Values estimated by a neural network for known or invented materials (not calculations).

Calculations on the (0001) facet of rhombohedral BiBr₃ [R-3] with ML-r2SCAN+rVV10 yield an ionization potential of 7.4 eV.
Calculations on the (22-1) surface of CuYbAlO2(PO4) [Cc] with ML-DFT (r2SCAN) yield a γ_surf of 0.9 J m-2.
With ML-r2SCAN with HSE06's shift, we obtain for amorphous silicon magnesium oxynitride (Si₀.₉₄Mg₀.₀₆O₁.₄₁₁N₀.₃₅₃) (remark: a learned potential made the glass; this method failed a lab check) an estimated Tauc optical gap of 5.8 eV.
Calculations on the TiC/Ge(111) interface with ML-r2SCAN with HSE06 band edges (remark: this method failed a lab check) yield an n-SBH of 0.5 eV.
Calculations on monoclinic Rh₁₃Ir₃Ge₁₆ [P2/m] with ML-DFT (r2SCAN) yield a formation enthalpy of -0.5 eV per atom.
Calculations on Cr and P on each other's sites in Cr5P3 [I4/mcm] (charge: 0) with ML-DFT (r2SCAN) yield a site-exchange energy for two neighboring atoms of 2.8 eV.
With ML-DFT (r2SCAN), we obtain for rhombohedral CrMg₂Pr₃S₈ [R-3m] an electron band mass of 1.1 mₑ.
Calculations on N at the O position in beta-TeO₃ with ML-r2SCAN with HSE06 band edges (remark: further charges may be stable) yield a (0/-1) thermodynamic transition level above the valence band edge of 2.6 eV.
Calculations on the (130) facet of orthorhombic Zn₇Au₅Mg [Imm2] with ML-RPBE yield a RPBE ΔE_ads(*O) of -0.2 eV.
Calculations on orthorhombic InNaCl₄ [Pnma] with ML-hybrid DFT (HSE06) yield an electronic contribution to the dielectric constant of 2.6.
Calculations on the (001) facet of monoclinic Ga₂In₃Al₂Hf₄ [P2/m] with ML-DFT (r2SCAN) yield a vacuum work function of 4.2 eV.
With ML-r2SCAN+rVV10 with HSE06 band edges, we obtain for a V(110) coating on YPO₄(100) an n-SBH of 3.1 eV.
With ML-r2SCAN+rVV10 with HSE06 band edges, we obtain for Sn(100) on BaSO4(100) (baryte structure) an n-SBH of 3.2 eV.
With ML-DFT (r2SCAN), we obtain for amorphous Si61Sr29Ta10 oxide (remark: a learned potential made the glass) a ΔE_form of -3.1 eV per atom.
Calculations on a neutral O vacancy in Gd2TlInB6O14 [P-1] (O-rich) with ML-r2SCAN+U yield an E_form of 5.3 eV.
With ML-DFT (r2SCAN), we obtain for amorphous Ni74P23Si3 (remark: a learned potential made the glass) a density (d) of 7.8 g cm⁻³.
With ML-hybrid DFT (HSE06), we obtain for a W antisite on the H site in rhombohedral W₂Mg₃H₁₈ [R-3c] (remark: further charges may be stable) a (0/-1) thermodynamic transition level above the valence band edge of 3.7 eV.
Calculations on trigonal Zn₄Tm₂Te₃S₄ [P3] with ML-DFT (r2SCAN) yield a static dielectric constant of 12.
With ML-DFT (r2SCAN), we obtain for K3PaTa2O9 [P-3m1] an electronic contribution to the dielectric constant of 4.4.
With ML-r2SCAN and r2SCAN+rVV10, we obtain for monoclinic Ho₂O₃ an electronic contribution to the dielectric constant of 4.1.
With ML-DFT (r2SCAN), we obtain for the (0001) surface of ScHfN2 [P-3m1] a γ_surf of 2.5 J m-2.
With ML-DFT (r2SCAN), we obtain for cubic ScAuBa₂O₆ [Fm-3m] an electron band mass of 0.6 mₑ.
Calculations on an amorphous SiO₂/HfO₂ stack with an oxide layer whose cations are 50% cerium and 50% thorium with ML-DFT (r2SCAN) (remark: a learned potential made the glass; this method failed a lab check; the HfO2 is largely crystalline) yield a threshold voltage shift of -0.46 V.
Calculations on Li2ReBr6 [P-31m] with ML-r2SCAN+rVV10 yield a G-modulus of 11 GPa.
With ML-r2SCAN+rVV10, we obtain for Cd(0001)/MoSe₂ monolayer a work of adhesion W_adh for rigid separation of 0.5 J m-2.
Calculations on monoclinic Zn₃Ir₂Ba₂ [C2/m] with ML-DFT (r2SCAN) yield a bulk modulus B of 61 GPa.
Calculations on the (101) facet of monoclinic ordered Hf₀.₁₂₅Ti₀.₈₇₅InN₂ [P2₁] with ML-DFT (r2SCAN) yield a γ_surf of 1.0 J m-2.
Calculations on In0.3125Ga0.6875As0.4375P0.5625/In0.5Al0.125Ga0.375P on AlAs0.5P0.5(001) with ML-HSE06+SOC (remark: this method failed a lab check) yield an electron barrier from In₀.₃₁₂₅Ga₀.₆₈₇₅As₀.₄₃₇₅P₀.₅₆₂₅ into In₀.₅Al₀.₁₂₅Ga₀.₃₇₅P of 0.2 eV.
Calculations on Tl at the Bi position in rhombohedral Bi₂Se₃ [R-3m] with ML-r2SCAN+rVV10 with HSE06 band edges (remark: further charges may be stable) yield a (+1/0) thermodynamic transition level above the valence band edge of 0.1 eV.
Calculations on a-Te₀.₆₇As₀.₃₃ with ML-r2SCAN+D3 (remark: a learned potential made the glass) yield a ΔE_form of 0.1 eV per atom.
Calculations on Zr2Rh on BP(001) with ML-r2SCAN with HSE06 band edges (remark: this method failed a lab check) yield an n-SBH of 0.9 eV.
Calculations on triclinic OsHf₁₆Ca₁₅O₄₈ [P1] with ML-DFT (r2SCAN) yield a G-modulus of 89 GPa.